Estimated by a model fitted to DFT

With ML-r2SCAN+rVV10, we obtain for Fd-3m LuIr2 (100) on a P6_3mc ZnO (10-10) substrate (remark: this method failed a lab check: work of separation) a W_sep of 2.92 J/m². With ML-r2SCAN+rVV10, we obtain for P-3m1 CaMg2N2 (10-11) on a P-3m1 MgAl2C2 (10-11) substrate a W_sep of 2.75 J/m². Calculations on P3_121 Te (10-10) on a R-3m RbErO2 (0001) substrate with ML-r2SCAN+rVV10 yield a W_sep of 0.39 J/m². With ML-r2SCAN+rVV10, we obtain for Im-3m W (111) on a P-6m2 TaN (10-10) substrate a W_sep of 3.05 J/m². Calculations on Fd-3m YNi2 (110) on a Pm-3m CuAu3 (110) substrate with ML-r2SCAN+rVV10 yield a W_sep of 3.56 J/m². Calculations on P63/mmc Ru(10-10) on P63/mmc Sm(0001) with ML-r2SCAN+rVV10 yield a W_sep of 4.13 J/m². Calculations on P4/mbm V3B2 (100) on an I-42m Ag2BaGeS4 (110) substrate with ML-r2SCAN+rVV10 (remark: this method failed a lab check: work of separation) yield a W_sep of 2.47 J/m². With ML-r2SCAN+rVV10, we obtain for TiAl (101)/W-terminated WC (0001) (remark: this method has passed no lab check, and failed one on pairs that react) a W_sep of 4.6 J/m². Calculations on I4/mcm Co2B (110) on a P6_3/m PrBr3 (11-20) substrate with ML-r2SCAN+rVV10 (remark: this method failed a lab check: work of separation) yield a W_sep of 0.85 J/m². Calculations on Ni (001)/LaGaO3 (010) with ML-r2SCAN+rVV10 (remark: this method failed a lab check: a work of adhesion's change between two substrates) yield a W_sep of 2.42 J/m². With ML-r2SCAN+rVV10, we obtain for P6_3/mmc Zn (0001) on an Im-3m K (111) substrate a W_sep of 0.73 J/m². With ML-r2SCAN+rVV10, we obtain for Cu (001)/TaN-terminated ε-TaN-type TaN (0001) (remark: this method has passed no lab check, and failed one on pairs that react) a W_sep of 2.31 J/m². Calculations on F-43m CdTe (111)A on a R-3m MgB9N (0001) substrate with ML-r2SCAN+rVV10 yield a W_sep of 0.8 J/m². With ML-r2SCAN+rVV10, we obtain for P6_3/mmc NiAs (10-10) on an I-42d CuAlS2 (110) substrate (remark: this method failed a lab check: work of separation) a W_sep of 1.1 J/m². Calculations on Cmcm CaAg (111) on an I-42d AgAlTe2 (110) substrate with ML-r2SCAN+rVV10 (remark: this method failed a lab check: work of separation) yield a W_sep of 1.13 J/m². With ML-r2SCAN+rVV10, we obtain for Fd-3m ZnCr2O4(110) on Cmc21 BaMgF4(010) a W_sep of 0.89 J/m². With ML-r2SCAN+rVV10, we obtain for P2_1/c MoO2 (10-1) on a R-3 SbI3 (10-11) substrate (remark: this method failed a lab check: work of separation) a W_sep of 0.29 J/m². Calculations on P6_3/mmc Zn (10-10) on a P-3m1 CaMg2N2 (0001) substrate with ML-r2SCAN+rVV10 (remark: this method failed a lab check: work of separation) yield a W_sep of 1.01 J/m². Calculations on C2/m Ni3Sn4(001) on P6/mmm ThNi2(0001) with ML-r2SCAN+rVV10 yield a W_sep of 3.26 J/m². Calculations on P-6m2 TaN(10-11) on P63/mmc Hf3Al3C5(0001) with ML-r2SCAN+rVV10 yield a W_sep of 3.3 J/m². With ML-r2SCAN+rVV10, we obtain for P6_3/mmc Sr (10-10) on a P6_3/mmc Li3P (10-10) substrate (remark: this method failed a lab check: work of separation) a W_sep of 0.61 J/m². Calculations on R32 Ni3Se2 (10-11) on an Im-3m K (100) substrate with ML-r2SCAN+rVV10 yield a W_sep of 1.09 J/m². Calculations on P6_3/mmc Hf (10-10) on a Pnnm CuSe2 (010) substrate with ML-r2SCAN+rVV10 yield a W_sep of 4.33 J/m². Calculations on Fm-3m Ir(111) on P4/mmm TiAl(101) with ML-r2SCAN+rVV10 yield a W_sep of 5.54 J/m². Calculations on Fm-3m Cu(100) on C2/c MgGeO3(110) with ML-r2SCAN+rVV10 (remark: this method failed a lab check: work of separation) yield a W_sep of 0.82 J/m². With ML-r2SCAN+rVV10, we obtain for P4_2/mnm SnO2 (110) on a P-3m1 ZrSe2 (0001) substrate a W_sep of 0.32 J/m². With ML-r2SCAN+rVV10, we obtain for P-42_1c Pd4Se (110) on a P6_3/mmc MnAs (10-10) substrate a W_sep of 2.57 J/m². Calculations on Pnnm PtGe2 (101) on a Fm-3m BaO (100) substrate with ML-r2SCAN+rVV10 (remark: this method failed a lab check: work of separation) yield a W_sep of 1.12 J/m². Calculations on Fd-3m NdPt2 (110) on a Pm-3n Nb3Sn (110) substrate with ML-r2SCAN+rVV10 yield a W_sep of 4.84 J/m². With ML-r2SCAN+rVV10, we obtain for Fm-3m Pd (111) on a Pm-3m BaSnO3 (100) substrate (remark: this method failed a lab check: work of separation) a W_sep of 1.83 J/m². Calculations on Fm-3m Co2MnGe (111) on a P-3m1 La2O2S (0001) substrate with ML-r2SCAN+rVV10 (remark: this method failed a lab check: work of separation) yield a W_sep of 2.34 J/m². Calculations on F-43m BAs (111)B on a R3m InSe (0001) substrate with ML-r2SCAN+rVV10 yield a W_sep of 0.34 J/m².